Estimates, from a fitted model

Columns: ML-estimated energy gap [eV]; ML-estimated Debye temperature θ_D [K]; ML-estimated thermal conductivity [W/(m K)]; ML-estimated volume per atom V₀ [Å³/atom]; ML-estimated shear modulus G [gigapascals]
CsLi₀.₇₅H₀.₂₅MoO₄ 4.23, 220, 1.32, 18.67, 11
barium zinc nitride BaZn₂N₂ (P3̄m1) 1.48, 380, 3.84, 15.20, 60
Cs2SnBr0.85Cl5.15 4.14, 130, 0.64, 31.6, 5.8
P₀.₃₇₂As₀.₅₅₈S₂ 2.49, 200, 2.34, 24.6, 10
Rb2IrI6 1.50, 100, 0.62, 39.0, 6.1
As₄FeSi₄ 0.91, 440, 5.5, 17.96, 66
LiLa₃GeSe₇ 2.10, 240, 0.80, 25.3, 26
potassium yttrium mercury selenide KYHgSe₃ 2.41, 180, 0.82, 28.2, 17
H₃B₆IO₁₀ 5.76, 400, 2.98, 11.48, 23
Ga0.94Sb1.06Se0.15 0.65, 260, 5.1, 28.5, 30
Ba2Sc4TiS10 1.51, 340, 1.12, 22.1, 36
lutetium zinc carbide LuZnC₃ 1.77, 410, 10.7, 12.22, 75
potassium cadmium zinc arsenide KCd₃.₉₈Zn₀.₀₂As₃ 0.47, 180, 1.37, 26.0, 17
CsPbBr₁.₃₄Cl₁.₆₆ 2.65, 130, 0.366, 36.6, 8
Cs₀.₂₅K₀.₇₅YTe₃O₈ (R3̄) 3.56, 250, 1.17, 17.20, 21
Li₀.₃₈Na₀.₆₂AsSe₂ 1.65, 190, 0.86, 24.4, 12
Li₀.₀₈Na₀.₉₂AsSe₂ 1.73, 190, 0.82, 25.4, 11
potassium barium fluoride KBaF₃ 10.03, 280, 2.42, 20.4, 19
Zn₁₀HgTe₇Se₄ 1.68, 220, 1.82, 26.3, 24
Cs₃Sb₁.₁Dy₀.₉Cl₉ 3.45, 160, 0.350, 33.2, 8
potassium chromium tin oxide K₂Cr₂SnO₈ 1.57, 310, 2.14, 15.80, 19
K3WClO4 5.14, 220, 1.29, 20.9, 13
Rb₀.₂K₀.₈H₃C₂S₃ (P2₁/c) 3.70, 220, 1.34, 17.02, 6.2
rubidium gallium telluride RbGaTe₂ 1.70, 150, 1.16, 35.5, 10